Provenance: each value below was estimated by a machine-learned model emulating the named method, and none was calculated or measured. Some random noise has been added.

Note that the ML-estimated r2SCAN meta-GGA solute segregation energy (energy with the dopant at its preferred interface site less that with it in the semiconductor) for the ZrAg (relaxed from COD 1509569)/Si(001) heterointerface hosting the W_i defect (remark: an idealized interface) is about -3.21 eV.
The short answer is that the ML-estimated r2SCAN meta-GGA relaxed work of separation (cost per unit area of detaching the film, with the impurity on the more favourable face) for an interface holding 1/2 ML of chlorine between TiN(001) and WC-terminated W2C(110) (ζ-Fe2N structure) (remark: not checked against measurements) is 1.2 J/m2.
Modelling a monovacancy with one Sn and one Al substituted in its first shell in diamond cubic Si with ML-estimated HSE06 hybrid DFT, one finds that the full dissociation energy (cost of separating the cluster into a vacancy and individual dopants, all neutral) is 2.39 eV.
The value we adopt for the ML-estimated r2SCAN meta-GGA solute segregation energy (energy with the dopant at its preferred interface site less that with it in the semiconductor) of the Cu_i defect located at the Si(110)/Pd boundary (remark: an idealized interface) is -1.6 eV.
ML-estimated r2SCAN meta-GGA | the interface between In(101) and LiF(001) (rock salt structure) containing an amount of fluorine equivalent to 0.33 ML (remark: not checked against measurements) | work of separation (relaxed, with the impurity staying on whichever surface gives the lower energy) | about 0.3 J/m2
For the binding energy (positive if they attract) (between neutral defects) for a Ba–As defect pair (BaGe–AsSi) in zinc-blende SiGe (F-43m, cubic, ordered alloy structure), the ML-estimated HSE06 hybrid DFT value is 1.8 eV.
The short answer is that the ML-estimated HSE06 hybrid DFT complex binding energy (neutral defects, > 0 is attractive) for O_N-Sc_i in β-Si3N4 (P6_3/m, hexagonal) is 0.5 eV.
For an interface between Nb3Ge and Si(111) containing sulfur on the Si sublattice (remark: an idealized interface), ML-estimated r2SCAN meta-GGA gives the segregation energy (energy change on moving the dopant from inside the semiconductor to its most stable interface site) as -1.9 eV.
The entry for a Sc_i-Hf_Mo pair in 2H-MoS2 records the ML-estimated HSE06 hybrid DFT binding energy (positive if they attract) (between neutral defects) as 1.6 eV.
When Au on Ge's site next to interstitial Al in zinc-blende SiGe (F-43m, an ordered alloy) is treated with ML-estimated HSE06 hybrid DFT, the pair binding energy (neutral defects, positive means attraction) is 2.1 eV.
If ML-estimated r2SCAN+rVV10 is used for a film of K(110) on LaAlO3(11-20) (rhombohedral perovskite structure) with a sheet density of 9.9e14 nitrogen atoms per cm² at the interface (remark: this method failed a lab check: a work of adhesion's change between two substrates), the resulting relaxed work of adhesion is about 0.5 J/m2.
The complex binding energy for neutral defects (positive means attraction) that ML-estimated HSE06 hybrid DFT assigns to interstitial Mo next to interstitial O in rutile SnO2 (P42/mnm) is about 3.70 eV.
We report the ML-estimated HSE06 hybrid DFT interstitial trapping energy for a vacancy decorated with two Se on adjacent substitutional sites in diamond cubic Si (Fd-3m) with an interstitial zinc atom attached (remark: all defects neutral) as 3.8 eV.
The ML-estimated HSE06 hybrid DFT number for the pairing energy for neutral defects (> 0 is attractive) of the Cu$_\text{i}$-P$_\text{Sr}$ associate in antiferrodistortive STO is 2.7 eV.
For an interface between CaPb3 and Si(001) containing gold at an interstitial site (remark: an idealized interface), ML-estimated r2SCAN meta-GGA gives the segregation energy (negative when the best interface site is more stable than a site inside the semiconductor) as -3.79 eV.
With exchange and correlation described by ML-estimated r2SCAN+rVV10, the separation energy per unit area (after relaxation, impurity kept on the side that minimizes the energy) for the CuAu(101)/TiSi2(111) (C54 structure) interface after the addition of magnesium at an areal density of 3.0 nm^-2 (remark: this method has passed no lab check, and failed one on pairs that react) is 2.2 J/m2.
Evaluating the relaxed separation work for Ta-terminated TaN(0001) (ε-TaN structure) coated with Ag(111), with 12.9 atoms of carbon per square nanometre at the boundary (remark: not checked against measurements) with ML-estimated r2SCAN meta-GGA gives about 0.9 J/m2.
